Calculated results with some random noise added

| compound | space group | case | theory | remark | (+7/+5) CTL above the VBM [eV] |
|---|---|---|---|---|---|
| monoclinic hafnium(IV) oxide | P2_1/c | C dopant on an O site neighboring an interstitial Li atom (C_O–Li_i) | approximate HSE06 | the host may rearrange around C_O–Li_i(+7); C_O–Li_i(+7) may not be converged; C_O–Li_i(+5) may not be converged | 2.23 |